ML estimates for known or invented materials (not simulated directly).

| Compound | Symmetry | Case | Theory | Remark | Result |
|---|---|---|---|---|---|
| trigonal GeSiO$_{4}$ | P3$_{1}$21 | chromium substituting for germanium (CrGe) | an ML model of the study of a defect (r2SCAN, against HSE06's band edges) | further charges may be stable | E$_{form}$ (mid-gap Fermi level, growth conditions favoring the defect) 0.95 eV |
| monoclinic BaSi(PO$_{4}$)$_{2}$ | C2/m | fluorine substituting for oxygen (FO), in the growth that favours it most | ML-r2SCAN with HSE06 band edges | further charges may be stable | formation energy with the Fermi level at midgap 1.26 eV |